Machine-learning estimates, not calculations

estimated r2SCAN+rVV10 run on P63/mmc AuSn(10-10) on Fm-3m Pt(110) finished: work of separation per unit area = 3.25 J/m2
estimated r2SCAN+rVV10 run on AuSn (101̄1) with a Co₂Si (100) overlayer finished: work of separation per unit area = 2.96 J/m2
estimated r2SCAN+rVV10 run on Pm-3m VRh3(100) on Pnma Ir3Si4(100) finished: work of separation per unit area = 4.41 J/m2
estimated r2SCAN+rVV10 run on SrMg (110) with a TaNi₂ (001) overlayer finished: work of separation per unit area = 2.75 J/m2
estimated r2SCAN+rVV10 run on SrGa₄ (112) with a hexagonal NbN (101̄0) overlayer finished: work of separation per unit area = 1.45 J/m2
estimated r2SCAN+rVV10 run on Cmcm TaB(001) on P63/mmc MoTe2(0001) (remark: this method failed a lab check: work of separation) finished: work of separation per unit area = 1.24 J/m2
estimated r2SCAN+rVV10 run on Pd₂Si (112̄1) covered by Cd (0001) (remark: this method has passed no lab check, and failed one on pairs that react) finished: interface separation energy = 1.78 J/m2
estimated r2SCAN+rVV10 run on monoclinic Al₂O₃ (100) with a ThP (100) overlayer (remark: this method failed a lab check: work of separation) finished: work of separation per unit area = 0.57 J/m2